Approximate values: calculated results with some random noise added.

When H_i at the In0.25Ga0.75N/GaN(0001) heterointerface (2.85·10¹⁴ at./cm²) is treated with approximate HSE06 hybrid DFT, the segregation energy E_seg from the GaN interior is -0.59 eV.
Here the three-dimensional diffusion barrier (upper limit) for Ni migration by the interstitial mechanism in Ga2O3 (C2/m, β-phase, charge +1, unpaired electrons: 1) is given by approximate r2SCAN meta-GGA as about 1.30 eV.
In the case of the V_O–V_O complex in monoclinic ZrO2, the (2+/+) defect level below the bottom of the conduction band from approximate HSE06 hybrid DFT is about 1.44 eV.
With exchange and correlation described by approximate HSE06 hybrid DFT, the binding energy Eb (positive if bound) for neutral defects for the Ta_Sn–F_O complex in rutile SnO2 is -0.63 eV.
For a system consisting of diffusion of the Ag_Pt-V_Pt complex in Pt, the approximate r2SCAN meta-GGA solute–vacancy pair binding energy (negative = repulsive) is -0.12 eV.
This section concerns Te on Sb's site next to Zn on Ga's site in zinc-blende GaSb (F-43m), whose binding energy Eb (positive if bound) for Fermi level at the valence band maximum in approximate HSE06 hybrid DFT is about 0.3 eV.
[approximate HSE06 hybrid DFT] The binding energy Eb (positive if bound) for neutral defects for the N_C–Be_C complex in diamond (C) is 5.86 eV.
The approximate HSE06 hybrid DFT number for the migration barrier for 3D diffusion of diffusion of interstitial Br in C (Fd-3m, diamond-cubic, 1- charge state) (remark: r2SCAN's barrier changed by +0.36 eV from the smaller supercell to the larger, so it may not be converged in the cell's size) is about 5.88 eV.
Q: What is the approximate r2SCAN meta-GGA (+/0) defect level above the top of the valence band for Fe on Ga's site next to a vacancy of N in wurtzite GaN (P63mc)? A: 0.85 eV.
The entry for the Na_Zn–N_O complex in ZnO records the approximate HSE06 hybrid DFT metastable (2+/+) defect level below the bottom of the conduction band as about 1.4 eV.
Estimated binding energy Eb (positive if bound) for neutral defects for the F_O–F_O complex in ZnO (approximate HSE06 hybrid DFT): about -0.6 eV.
Question: For LaSi on ZnS(110) (remark: this method failed a lab check: a barrier's change between two contacts on one III–V crystal; this method failed a lab check: a barrier's change between two nitrides or other such compounds on Si or Ge), what is the EF − Ev at the interface in approximate r2SCAN with HSE06 band edges? Answer: 2.35 eV.
The (2+/+) defect level above the top of the valence band obtained with approximate r2SCAN meta-GGA for Cu_i in monoclinic HfO2 (P21/c) is about 1.71 eV.
Approximate r2SCAN meta-GGA predicts the (5+/4+) defect level above the top of the valence band for C on O's site next to Zr on Al's site in alpha-Al2O3 (R-3c) (remark: C_O–Zr_Al(+5) may not be converged; C_O–Zr_Al(+4) may not be converged; the host may rearrange around C_O–Zr_Al(+4); the host may rearrange around C_O–Zr_Al(+5)) to be about 0.36 eV.
